Surrogate-model predictions

| Compound | Space group | Case | Functional | Result |
|---|---|---|---|---|
| 4H-SiC | - | vacancy on the Si sublattice neighboring a P atom occupying a Si lattice site | estimated HSE | pair binding energy (Fermi energy at the valence band edge, isolated defects minus complex) 0.03 eV |
| beta-Si3N4 | P63/m | vacancy of N next to interstitial Be | estimated HSE | pair binding energy (V_N′ + Be_i•• -> (V_N-Be_i)•, isolated defects minus complex) 3.72 eV |
| CuAu-type In0.5Ga0.5As | - | O interstitial neighboring a C atom occupying an In lattice site, ordered alloy | surrogate HSE | pair binding energy (C_In• + O_i× -> (C_In-O_i)•, isolated defects minus complex) 0.66 eV |
| Ga1 In1 O4 Zn1 | P2/m | vacancy on the Ga sublattice neighboring a Si atom occupying a Ga lattice site, ordered alloy | surrogate HSE | pair binding energy (Si_Ga• + V_Ga× -> (Si_Ga-V_Ga)•, isolated defects minus complex) 0.59 eV |
| zinc blende GaAs | - | P atom occupying a Ga lattice site neighboring a Be atom occupying a Ga lattice site | ML-estimated HSE | pair binding energy (Fermi energy at the conduction band edge, isolated defects minus complex) 0.1 eV |
| bixbyite In2O3 | Ia-3 | vanadium interstitial neighboring a C atom occupying an O lattice site | ML-HSE | pair binding energy (neutral defects, isolated defects minus complex) 1.69 eV |
| zinc blende InP | - | Se atom occupying a P lattice site neighboring a Cl atom occupying a P lattice site | ML-HSE | pair binding energy (Cl_P× + Se_P• -> (Cl_P-Se_P)•, isolated defects minus complex) 0.16 eV |
| rutile TiO2 | - | K interstitial neighboring the F interstitial | surrogate HSE | pair binding energy (F_i• + K_i• -> (F_i-K_i)••, isolated defects minus complex) 0.15 eV |
| wurtzite GaN | - | O interstitial neighboring a Zn atom occupying a Ga lattice site | ML-HSE | pair binding energy (Zn_Ga′ + O_i× -> (Zn_Ga-O_i)′, isolated defects minus complex) 0.16 eV |
| wurtzite BeO | P63mc | Ge on Be's site next to S on O's site | ML-predicted HSE | pair binding energy (Ge_Be•• + S_O× -> (Ge_Be-S_O)••, isolated defects minus complex) 0.64 eV |
| zinc blende Si0.5Ge0.5 | - | H interstitial neighboring a Bi atom occupying a Si lattice site, ordered alloy | ML-estimated HSE | pair binding energy (Bi_Si• + H_i• -> (Bi_Si-H_i)••, isolated defects minus complex) -0.23 eV |
| cubic AlAs | - | Zr atom occupying an Al lattice site neighboring a F atom occupying an As lattice site | ML-predicted HSE | pair binding energy (neutral defects, isolated defects minus complex) 1.36 eV |
| alpha-quartz SiO2 | P3_221 | K interstitial neighboring a vacancy on the O sublattice | ML-estimated HSE | pair binding energy (V_O× + K_i′ -> (V_O-K_i)′, isolated defects minus complex) 0.87 eV |
| monoclinic ZrO2 | P2_1/c | O interstitial neighboring a C atom occupying a Zr lattice site | surrogate HSE | pair binding energy (C_Zr× + O_i• -> (C_Zr-O_i)•, isolated defects minus complex) 1.26 eV |
| B4 ZnO | - | Ti atom occupying a Zn lattice site neighboring a Si atom occupying a Zn lattice site | surrogate HSE | pair binding energy (Si_Zn•• + Ti_Zn• -> (Si_Zn-Ti_Zn)•••, isolated defects minus complex) -0.94 eV |
| β-Ga2O3 | - | N atom occupying an O lattice site neighboring an Al atom occupying a Ga lattice site | surrogate HSE | pair binding energy (Al_Ga× + N_O••• -> (Al_Ga-N_O)•••, isolated defects minus complex) -0.31 eV |
| C | Fd-3m | Na interstitial neighboring the Cu interstitial | ML-estimated HSE | pair binding energy (neutral defects, isolated defects minus complex) 3.01 eV |
| rutile GeO2 | P42/mnm | Ga on Ge's site next to Mo on Ge's site | ML-estimated HSE | pair binding energy (Ga_Ge′ + Mo_Ge•• -> (Ga_Ge-Mo_Ge)•, isolated defects minus complex) 0.98 eV |
| HfZrO4 | Pc | In on Hf's site next to N on O's site, an ordered alloy | ML-estimated HSE | pair binding energy (In_Hf′ + N_O••••• -> (In_Hf-N_O)••••, isolated defects minus complex) 1.54 eV |
| cubic BAs | - | Si atom occupying a B lattice site neighboring a Mo atom occupying a B lattice site | ML-predicted HSE | pair binding energy (Mo_B• + Si_B• -> (Mo_B-Si_B)••, isolated defects minus complex) -0.27 eV |
| diamond cubic Si | - | substitutional Sb atom neighboring a substitutional O atom | estimated HSE | pair binding energy (Fermi energy at the valence band edge, isolated defects minus complex) 0.38 eV |
| wurtzite AlN | - | Mn atom occupying an Al lattice site neighboring a Fe atom occupying an Al lattice site | ML-estimated HSE | pair binding energy (Fe_Al× + Mn_Al• -> (Fe_Al-Mn_Al)•, isolated defects minus complex) 0.22 eV |
| ceria (CeO2) | Fm-3m | As on Ce's site next to Re on Ce's site | ML-predicted HSE | pair binding energy (As_Ce′ + Re_Ce•• -> (As_Ce-Re_Ce)•, isolated defects minus complex) 0.85 eV |
| α-Al2O3 | - | Zr atom occupying an Al lattice site neighboring a Sr atom occupying an Al lattice site | ML-predicted HSE | pair binding energy (Fermi energy at mid-gap, isolated defects minus complex) 0.76 eV |
| hexagonal BN | - | Co interstitial neighboring a Re atom occupying a B lattice site | estimated HSE | pair binding energy (Re_B′ + Co_i× -> (Re_B-Co_i)′, isolated defects minus complex) 3.28 eV |
| rock salt MgO | - | Ni interstitial neighboring the Li interstitial | estimated HSE | pair binding energy (Fermi energy at the conduction band edge, isolated defects minus complex) 0.28 eV |
| HfSiO4 | I41/amd | B on Si's site next to C on Si's site | estimated HSE | pair binding energy (B_Si× + C_Si• -> (B_Si-C_Si)•, isolated defects minus complex) 0.64 eV |
| tetragonal rutile SnO2 | - | O interstitial neighboring a Zr atom occupying a Sn lattice site | estimated HSE | pair binding energy (Fermi energy at the valence band edge, isolated defects minus complex) 0.59 eV |
| zinc-blende GaSb | F-43m | Hf on Ga's site next to Mn on Ga's site | surrogate HSE | pair binding energy (neutral defects, isolated defects minus complex) 0.89 eV |
| zircon-type ZrSiO4 | - | Ge atom occupying a Zr lattice site neighboring a Ge atom occupying a Zr lattice site | surrogate HSE | pair binding energy (neutral defects, isolated defects minus complex) 0.12 eV |
| zinc-blende GaP | F-43m | As on Ga's site next to F on P's site | estimated HSE | pair binding energy (As_Ga• + F_P• -> (As_Ga-F_P)••, isolated defects minus complex) 1.35 eV |
| diamond-cubic Ge | - | substitutional S atom neighboring a substitutional P atom | estimated HSE | pair binding energy (P_Ge• + S_Ge× + 2 e⁻ -> (P_Ge-S_Ge)′, isolated defects minus complex) 0.94 eV |